{"compound": "SnAl5As3Te", "space_group": "P1, no. 1", "method": "ML-HSE06", "predicted band gap [eV]": 1.7}